compound	symmetry	system	functional	remark	result
P21/c La2Si2O7(001) on Pnna BiNbO4(010)	-	-	ML-r2SCAN+rVV10	this method failed a lab check	work of separation W_sep 0.90 J/m²
solid solution of molybdenum in nickel at a temperature of 850 K	-	-	ML-r²SCAN	-	grain-boundary segregation free energy ΔG_seg -0.28 eV
TiC/SiGe(001) contact	-	-	ML-r²SCAN	-	interface energy per unit area 1.08 J/m²
AgAlGe2O6	C2/c, no. 15	substitutional magnesium impurity at the aluminum site (Mg_{Al})	ML-r2SCAN with HSE06 band edges	further charges may be stable	transition level ε(-/0) measured from the VBM 1.51 eV